{"formula": "In3Tl electrode on amorphous HfSiO4, interfacial oxygen 2 nm⁻²", "xc": "ML-DFT-r2SCAN", "remark": "a learned potential made the glass; this method failed a lab check", "metal gate effective work function [eV]": 4.7}